Calculated results with some random noise added

| Compound | Space group | System | Functional | Result |
|---|---|---|---|---|
| α-alumina | R-3c | Ti–Ca complex (TiAl–CaAl) | approximate DFT-HSE06 | binding energy (positive if they attract) (Ca_Al(+1) + Ti_Al(+1) → Ca_Al–Ti_Al(+2)) 0.09 eV |
| beta-gallium oxide | C2/m | S–Al complex (SO–AlGa) | approximate DFT-HSE06 | transition level below conduction band (+2/0) 3.04 eV |